The (211) surface of La<sub>15</sub>Co<sub>2</sub>Ag<sub>10</sub>Ir<sub>3</sub> intermetallic (Imma) was studied in ML-PBEsol, where its surface energy equals 0.89 J/m2.